Estimates for ideal, clean interfaces

| Compound | Functional | Remark | Result |
|---|---|---|---|
| TmIn3 (110) on MgSe2 (110) | ML-predicted r²SCAN+rVV10 | this method failed a lab check: work of separation | work per unit area to separate the interface into two free surfaces 1.97 J/m^2 |
| zirconium monotelluride (10-10) on Ru5Si3 (100) | ML-predicted r²SCAN+rVV10 | - | work per unit area to separate the interface into two free surfaces 2.04 J/m^2 |
| LaRu2 (111) on scandium monosilicide (010) | ML-predicted r²SCAN+rVV10 | - | work per unit area to separate the interface into two free surfaces 2.24 J/m^2 |
| Pm-3m TmAu(111) on P-62m TaN(10-10) | ML-predicted r²SCAN+rVV10 | - | work per unit area to separate the interface into two free surfaces 3.59 J/m^2 |
| Nb3Si (110) on gold (111) | ML-predicted r²SCAN+rVV10 | - | work per unit area to separate the interface into two free surfaces 3.86 J/m^2 |
| tantalum hemicarbide (01-11) on KAgO (101) | ML-predicted r²SCAN+rVV10 | this method failed a lab check: work of separation | work per unit area to separate the interface into two free surfaces 1.91 J/m^2 |
| hafnium dodecaboride (111) on lead metaantimonate (11-20) | ML-predicted r²SCAN+rVV10 | this method failed a lab check: work of separation | work per unit area to separate the interface into two free surfaces 3.44 J/m^2 |
| hafnium (0001)/calcium oxide (110) (rock salt type) | ML-predicted r²SCAN+rVV10 | this method failed a lab check: a work of adhesion's change between two substrates | reversible work per unit area to separate the interface into two free surfaces 2.14 J/m^2 |